## Ra4Si4As2O17 (P2/m)
ML-DFT-r2SCAN results
estimated electronic band gap: 3.93 eV

## a-(Y2O3)0.389(ZrO2)0.611
ML-r²SCAN with HSE06's shift results
remark: a learned potential made the glass; this method failed a lab check
estimated optical band gap (Tauc): 5.26 eV

## interface of β-AlxIn1−xGaO3 (x = 0.75) with β-AlxIn1−xGaO3 (x = 0.5) (substrate: β-Ga2O3(010))
an ML model of a dielectric-dependent hybrid with spin–orbit coupling results
remark: this method failed a lab check
CBM of the second layer relative to the first layer: -0.63 eV

## BaSrBi2O4F2 (P1), at 300 K
ML-DFT-r2SCAN results
lattice thermal conductivity without isotope scattering: 1.40 W/(m K)

## Ca3CuRuF14 (P-1)
ML-DFT-HSE06 results
estimated electronic band gap: 2.05 eV

## CaSeO3 (P21/m), (001) surface, from the bulk band edges
ML-DFT-HSE06 results
E_vac − E_VBM: 6.77 eV

## β-In0.5Ga1.5O3/β-In0.25Ga1.75O3 on β-Al1.25In0.25Ga0.5O3(010)
an ML model of a dielectric-dependent hybrid with spin–orbit coupling results
remark: this method failed a lab check
VBM of the first layer relative to the second layer: 0.09 eV

## AgCrGeS3 (Cmcm)
ML-DFT-r2SCAN results
shear modulus: 26.4 GPa

## CsRbPtH2 (R3m)
ML-r²SCAN+rVV10 results
m_h: 9.0 mₑ

## CuAu2InTe4 (P42/mnm)
ML-r²SCAN+rVV10 results
bulk modulus B: 47.6 GPa

## a-Si0.76Ta0.15Al0.09O1.74N0.19
ML-DFT-r2SCAN results
remark: a learned potential made the glass
estimated band gap (tail states included): 3.06 eV

## a-ZrO2–Y2O3 (90.7 mol% ZrO2, 9.3 mol% Y2O3)
ML-DFT-r2SCAN results
remark: a learned potential made the glass
ε_s: 23.2

## interface of KTaxNb1−xO3 (x = 0.5) with KxAg1−xSbO3 (x = 0.5) (substrate: SrTiO3(001))
an ML model of a dielectric-dependent hybrid with spin–orbit coupling results
remark: this method failed a lab check
VBM of the first layer relative to the second layer: -0.63 eV

## NiRhTe4 (P2/m), (001) surface
ML-DFT-r2SCAN results
E_vac − E_F: 4.97 eV

## RuBi in contact with HfO2
ML-DFT-r2SCAN results
remark: a learned potential made the glass; this method failed a lab check
gate electrode EWF: 4.36 eV

## Y2Au6In (P-3m1), (01-12) surface
ML-RPBE results
RPBE-calculated adsorption energy E_ads for CO: -0.51 eV

## MgBiRhS4 (Imma), (110) surface
ML-DFT-r2SCAN results
E_vac − E_VBM: 5.11 eV

## β-Al0.5Ga1.5O3/β-Al1.25In0.25Ga0.5O3 on β-Al1.25Ga0.75O3(001)
an ML model of a dielectric-dependent hybrid with spin–orbit coupling results
remark: this method failed a lab check
CBM of the second layer relative to the first layer: 0.22 eV

## Ca5Y12Ni5Bi4 (Immm)
ML-DFT-r2SCAN results
unscreened plasma frequency: 1.49 eV

## SrMnSi (P4/nmm)
ML-r²SCAN+rVV10 results
shear modulus: 36.7 GPa

## Mn3Co6Ge2P (P-3m1)
ML-DFT-HSE06 results
estimated electronic band gap: 0.00 eV

## Sr2Ta15O32 (R-3), (02-21) surface
ML-DFT-r2SCAN results
surface energy γ: 1.28 J m⁻²

## BaZr in contact with ZrO2
ML-DFT-r2SCAN results
remark: a learned potential made the glass
unrelaxed work of separation: 2.87 J m⁻²

## AlGaN2 (0001)/Y3Au2 interface
ML-r²SCAN with HSE06 band edges results
remark: this method failed a lab check
Schottky barrier Φ_n: 1.22 eV

## FeSn4Ir7Rh4 (P31m)
ML-DFT-r2SCAN results
formation enthalpy: -0.15 eV atom⁻¹

## In8Mo8C5N5 (R-3m)
ML-DFT-PBEsol results
estimated electronic band gap: 0.00 eV

## GaH2F2 (C2/m)
ML-r²SCAN+U+rVV10 results
m_h: 2.90 mₑ

## NaLa2AsO6 (P-1)
ML-DFT-r2SCAN results
remark: without LO-TO splitting
highest Γ-point phonon frequency: 741 cm-1

## Fd-3m YRh2(100) on I4/mmm SrO2(001)
ML-r²SCAN+rVV10 results
remark: this method failed a lab check
work of separation W_sep: 5.64 J m⁻²

## K2ScSbPdPt (C2), at 300 K
ML-DFT-r2SCAN results
lattice thermal conductivity without isotope scattering: 1.24 W/(m K)

## LaIn3O6 (Ia-3), (111) surface, from the bulk band edges
ML-DFT-HSE06 results
E_vac − E_VBM: 6.82 eV

## mercury titanate (R-3), Ti_Hg
ML-r²SCAN with HSE06 band edges results
remark: further charges may be stable
acceptor level (0/-1) above E_v: 2.92 eV